Estimated by a model fitted to DFT

Pd₂Si (112̄1)/LuMg (110) | ML-estimated r2SCAN+rVV10 | work of separation W_sep: 3.12 J m⁻²
Co₂FeAl (100)/BaCu₄S₃ (010) | ML-estimated r2SCAN+rVV10 (remark: this method failed a lab check: work of separation) | work of separation W_sep: 1.82 J m⁻²
Nb₆C₅ (111̄)/Ca (111) | ML-estimated r2SCAN+rVV10 | work of separation W_sep: 2.43 J m⁻²
P42/mnm TaO2(110) on R-3m CaCN2(01-12) | ML-estimated r2SCAN+rVV10 (remark: this method failed a lab check: work of separation) | work of separation W_sep: 1.2 J m⁻²
Cu₂O (110)/Sr₂NBr (101̄4) | ML-estimated r2SCAN+rVV10 | work of separation W_sep: 1.61 J m⁻²
Ho (0001)/ZrS₂ (0001) | ML-estimated r2SCAN+rVV10 (remark: this method failed a lab check: work of separation) | work of separation W_sep: 2.84 J m⁻²
HoRh (100)/Ta₅N₆ (101̄0) | ML-estimated r2SCAN+rVV10 | work of separation W_sep: 4.2 J m⁻²
Pm-3m FeNi3(111) on Im-3m W(111) | ML-estimated r2SCAN+rVV10 | work of separation W_sep: 4.81 J m⁻²
NbTe₄ (100)/Nb₃B₄ (001) | ML-estimated r2SCAN+rVV10 | work of separation W_sep: 2.61 J m⁻²
V₂MoO₈ (010)/SrWO₄ (001) | ML-estimated r2SCAN+rVV10 | work of separation W_sep: 0.77 J m⁻²
tetragonal HfO₂ (100)/BiOBr (001) | ML-estimated r2SCAN+rVV10 | work of separation W_sep: 0.31 J m⁻²
YGe (010)/tetragonal BaTiO₃ (210) | ML-estimated r2SCAN+rVV10 (remark: this method failed a lab check: work of separation) | work of separation W_sep: 1.84 J m⁻²
P4/nmm PaAs2(001) on Im-3m Fe(100) | ML-estimated r2SCAN+rVV10 | work of separation W_sep: 3.93 J m⁻²
Ni (111)/HfSi₂ (010) | ML-estimated r2SCAN+rVV10 | work of separation W_sep: 4.76 J m⁻²
CaAg (001)/monoclinic MoO₂ (100) | ML-estimated r2SCAN+rVV10 | work of separation W_sep: 1.76 J m⁻²
KLaO₂ (0001)/BaNb₂O₆ (001) | ML-estimated r2SCAN+rVV10 | work of separation W_sep: 1.11 J m⁻²